Estimates, from a fitted model

Columns: ML-estimated highest zone-center phonon frequency [wavenumbers]; ML-estimated Young's modulus [GPa]; ML-estimated thermal conductivity [W/(cm K)]
Se$_{4}$CdP$_{2}$ 420 33 0.0146
GaAs$_{0.37}$P$_{0.63}$ 370 130 0.251
Cd$_{3}$InS$_{2}$Si 440 52 0.0099
Ca9B2C4F8 1300 90 0.0268
N$_{6}$O$_{2}$I$_{4}$ 1500 12 0.0168
Bi$_{4}$Co$_{3}$NdO$_{12}$ 670 120 0.0159
Cd$_{0.77}$Ga$_{0.23}$O 510 130 0.057
Sr2SnMoO6 770 170 0.0338
AlEr$_{3}$S$_{6}$ 430 90 0.0171
CoAlY$_{2}$O$_{6}$ 730 260 0.0384
AlTi$_{4}$C$_{3}$ 690 330 0.337
V$_{2}$AlN$_{4}$ 830 260 0.095
LaIn$_{3}$B$_{4}$Se$_{12}$ (R32) 820 38 0.0090
InScO$_{3}$ 640 200 0.135
Sr2MnB6O12 1600 90 0.0325
PtTl$_{2}$Cl$_{4}$ 310 18 0.0065
Cu$_{3}$SO$_{3}$F 940 41 0.0112
ZrOF2 690 160 0.0500
Cd$_{2}$CuCl$_{2}$O$_{2}$ (I4/mmm) 580 61 0.0298
NaTe3 170 24 0.0101
KYbO$_{2}$ 510 130 0.0429
Ni$_{2}$Nb$_{2}$O$_{7}$ (C2/c) 850 190 0.0316
CuZnDyP$_{2}$ 320 130 0.0308
MoGa$_{3}$Tm$_{2}$Er$_{3}$O$_{15}$ 830 180 0.0198
Bi$_{2}$V$_{3}$LuO$_{12}$ 910 110 0.0188
NiK$_{2}$C$_{2}$ 1800 41 0.0308
IrCN$_{2}$ 2100 170 0.276
K2LiAlH6 1400 54 0.0360
Pb$_{3}$Rb$_{2}$SeBr$_{12}$ 200 16 0.00322
Fe$_{2}$EuSe$_{4}$ 280 43 0.0189
BeCa2S3 530 90 0.0444
ZrNF 680 220 0.065